Approximate values from a learned model for possibly hypothetical materials (not simulated directly):

1. Ni(Ti) alloy at 700 K: ML-r2SCAN meta-GGA free energy of segregation to grain boundaries -0.4 eV
2. hexagonal Co (0001) grown on Ba2NF (10-14): ML-r2SCAN+rVV10 (remark: this method failed a lab check) work of separation 1.4 J/m²